Estimated by a model fitted to DFT

Task: estimate the surrogate r2SCAN+rVV10 result for Sr<sub>3</sub>SnO(100) on a TaO<sub>2</sub>(100) substrate.
Answer: work of interfacial separation 1.62 J/m²

Task: estimate the surrogate r2SCAN+rVV10 result for BaNbO<sub>3</sub>(111) on a LaB<sub>6</sub>(111) substrate.
Answer: work of interfacial separation 2.66 J/m²

Q: What does surrogate r2SCAN+rVV10 give for ZrGe<sub>2</sub>(021) on an InGaZnO<sub>4</sub>(11-20) substrate (remark: this method failed a lab check: work of separation)?
A: The work of interfacial separation is 1.05 J/m².

Q: What does surrogate r2SCAN+rVV10 give for Fm-3m Pd(110) on P63mc GaN(11-20) (remark: this method failed a lab check: work of separation)?
A: The work of interfacial separation is 2.35 J/m².

Task: estimate the surrogate r2SCAN+rVV10 result for PdSb<sub>2</sub>(100) on a NbO(100) substrate.
Answer: work of interfacial separation 2.38 J/m²

Q: What does surrogate r2SCAN+rVV10 give for SnSe<sub>2</sub>(0001) on a Lu<sub>2</sub>Si<sub>2</sub>O<sub>7</sub>(010) substrate?
A: The work of interfacial separation is 0.47 J/m².

Q: What does surrogate r2SCAN+rVV10 give for Ag<sub>3</sub>Sn(021) on a SrAg<sub>5</sub>(10-10) substrate?
A: The work of interfacial separation is 1.91 J/m².

Task: estimate the surrogate r2SCAN+rVV10 result for Pm-3m ZrIr3(111) on P-3m1 MgCl2(0001) (remark: this method failed a lab check: work of separation).
Answer: work of interfacial separation 0.39 J/m²

Q: What does surrogate r2SCAN+rVV10 give for SrZnO<sub>2</sub>(001) on a Bi<sub>2</sub>O<sub>2</sub>Se(112) substrate?
A: The work of interfacial separation is 0.88 J/m².

Q: What does surrogate r2SCAN+rVV10 give for P63/mmc Nb2GaC(0001) on Pm-3m ErMg(110)?
A: The work of interfacial separation is 3.32 J/m².

Q: What does surrogate r2SCAN+rVV10 give for P21/c Ca3WO6(010) on Fd-3m CoAl2O4(110)?
A: The work of interfacial separation is 2.8 J/m².

Q: What does surrogate r2SCAN+rVV10 give for YP(100) on a PrAlO<sub>3</sub>(01-12) substrate (remark: this method failed a lab check: work of separation)?
A: The work of interfacial separation is 0.87 J/m².